W$_{15}$Mo$_{16}$Pt in F$\bar{4}$3m | ML-PBEsol | lead of parallel spins over the best other order -3 meV per magnetic atom